Estimates for ideal, clean interfaces

Formula & Theory & Remark & Work of interfacial separation [J m-2] \\
\hline
CsCl-type TbZn(100)/pyrochlore Gd$_2$Sn$_2$O$_7$(110) & ML-predicted r2SCAN+rVV10 & this method failed a lab check: work of separation & 2.51 \\
P4/mmm CoPt(101) on R-3 In6WO12(0001) & ML-predicted r2SCAN+rVV10 & this method failed a lab check: work of separation & 1.22 \\
hexagonal Pm(0001)/rhombohedral Ga$_2$O$_3$(01-12) & ML-predicted r2SCAN+rVV10 & this method failed a lab check: work of separation & 2.4 \\
hexagonal Zr$_5$Al$_3$C(10-10)/rock-salt LiF(100) & ML-predicted r2SCAN+rVV10 & this method failed a lab check: work of separation & 0.53 \\